Surrogate-model predictions (not first-principles results):

We ran ML-DFT-r2SCAN on Ce2NdB9C9 (space group P42/mcm) (remark: 4f moments left out) and found that its spin wave (SW) bandwidth W_SW is 55 meV.

When MnBiVF6 (space group C2) is calculated with ML-r2SCAN+U, the VB1–VB2 splitting in the spin channel of the VBM is 0.05 eV.

When Be3WN4 (space group P-43m) is calculated with ML-DFT-r2SCAN, the electron Fröhlich coupling constant is 0.8.

When Rb6AlAs3 (space group P2_1/m) is calculated with ML-r2SCAN shifted to the HSE06 gap, the long-wavelength index of refraction is 2.5.